Compound  Symmetry  Theory  Result
LiO8SmW2  P2/c, no. 13  ML-r2SCAN  C13 70 GPa
cubic SrTe (100) on a hexagonal BeO (11-20) substrate  -  ML-r2SCAN+rVV10  interfacial dipole energy -0.01 eV
Co4GeNiSe8  F-43m, no. 216  ML-r2SCAN  lateral contraction ratio ν 0.281
BeGeSb2Se2Zn2  C2, no. 5  ML-r2SCAN  cohesion energy 2.98 eV per atom